{"formula": "Tl2SrS2", "sg": "R-3m", "xc": "ML-r2SCAN", "mean phonon frequency [cm-1]": 113}
{"formula": "Sc2Mg2Co", "sg": "I4/mmm, No. 139", "xc": "ML-r2SCAN+rVV10", "mean phonon frequency [cm-1]": 193}
{"formula": "Ca2ScRuO6", "sg": "R3", "xc": "ML-r2SCAN+U", "mean phonon frequency [cm-1]": 346}
{"formula": "Sr3CaMoO6", "sg": "R-3c, No. 167", "xc": "ML-r2SCAN+U", "mean phonon frequency [cm-1]": 282}